Surrogate-model predictions

Calculations on an extra F atom between lattice sites with Al substituting for Ti as its nearest neighbour in anatase (TiO2) with ML-HSE06 yield a binding energy of the pair in charge state -2 of 0.07 eV. With ML-predicted HSE06, we obtain for Ge replacing a Zn atom paired with a N atom occupying a S site in zinc-blende ZnS [F-43m] a binding energy when E_F lies at mid-gap of 1.68 eV. Calculations on an extra Na atom between lattice sites with the Ge-on-Ga substitution as its nearest neighbour in zinc-blende GaAs [F-43m] with ML-estimated HSE06 yield a stabilization energy of the pair in Ge_Ga(+1) + Na_i(+1) + 2 e⁻ → Ge_Ga–Na_i(0) of -0.03 eV. With surrogate HSE06, we obtain for iodine replacing an oxygen atom next to silicon substituting for oxygen in B4 ZnO a binding energy of the pair in charge state +3 of -0.07 eV. With ML-estimated HSE06, we obtain for the nearest-neighbour configuration of C on the N sublattice and the Sr-on-Ga substitution in wurtzite GaN [P63mc] a binding energy (positive if they attract) (Fermi level at mid-gap) of -0.35 eV. With ML-predicted HSE06, we obtain for migration of the vanadium interstitial in α-quartz GeO2 [P3_121, no. 152] (net charge 0) a migration barrier of 0.79 eV. With ML-predicted HSE06, we obtain for the S_O-Zr_In pair in bixbyite In2O3 [Ia-3] a binding energy (positive if they attract) (Fermi level at the conduction band's bottom) of -0.25 eV. Calculations on substitutional Hf on the Mo site in the first coordination shell of the C-on-Mo substitution in bulk 2H-MoS2 with estimated HSE06 (remark: shallow levels aren't counted) yield a thermodynamic charge transition level (0/-1) from the valence band of 0.09 eV. Calculations on Au in place of one Si atom paired with Pd at a Si site in silicon with ML-predicted HSE06 (remark: shallow levels aren't counted) yield a -1/-2 level, VBM-referenced of 1.08 eV. With surrogate r2SCAN, we obtain for Cr migration by the vacancy mechanism in SiC [P63mc] (4H, on Si's site, paired with a vacancy of Si, charge -2) a migration barrier of 3.75 eV. Calculations on the C_i-H_i complex in SiGe, ordered as zinc blende (the real alloy is random) with estimated HSE06 yield a binding energy (positive if they attract) (C_i(0) + H_i(0) → C_i–H_i(0)) of 1.99 eV. Calculations on the nearest-neighbour configuration of the La-on-Ti substitution and Zn on the Ti sublattice in tetragonal SrTiO3 with ML-HSE06 (remark: shallow levels aren't counted) yield a transition level above valence band (-1/-3) of 0.99 eV. Calculations on phosphorus in place of one indium atom beside arsenic substituting for indium in zinc-blende InP with ML-HSE06 (remark: shallow levels aren't counted) yield a transition level above valence band (+2/+1) of 0.94 eV. With ML-HSE06, we obtain for the interstitial In atom in charge state +3 in ZrSiO4 (zircon-type) a long-range migration barrier of 0.47 eV. With ML-HSE06, we obtain for Li on Hf's site next to S on O's site in ferroelectric orthorhombic HfO2 (remark: shallow levels aren't counted) a +1/-1 charge-state transition energy above the VBM of 2.53 eV. With ML-predicted r2SCAN, we obtain for interstitial molybdenum diffusion in Ga2O3 [C2/m] (β-phase, charge +3) a migration barrier of 1.38 eV.